According to ML-r²SCAN with HSE06 band edges, U on Sc's site in Cu2ScGaO4 (space group P-3m1) (in the growth that favours it most) (remark: further charges may be stable) has a formation energy with Fermi level in mid gap of 1.6 eV.

According to ML-r2SCAN meta-GGA, the (100) surface of KNbOI4 (space group C2) has a surface energy of 0.0 J/m².